Values estimated by a neural network for materials that may not exist

At the ML-r²SCAN+rVV10 with HSE06 band edges level, monolayer SnS on 1T-TaSe2 (remark: this method failed a lab check) shows a φBn of 1.73 eV. According to ML-r²SCAN+rVV10 with HSE06 band edges, monolayer PtS2 on Pd(100) (remark: this method failed a lab check) has a φBn of 1.23 eV.